Estimated by a model fitted to DFT

4H-SiC, Li_Si-Al_Si complex
functional: ML-HSE06 hybrid DFT
remark: shallow levels aren't counted
triple acceptor level (−3/−2) above Ev: 1.69 eV

monoclinic HfO2 (P2_1/c), La_Hf-F_O complex
functional: surrogate HSE06 hybrid DFT
Eb (positive = bound) for (F_O–La_Hf)^-2 from F_O^-1 + La_Hf^-1: 0.54 eV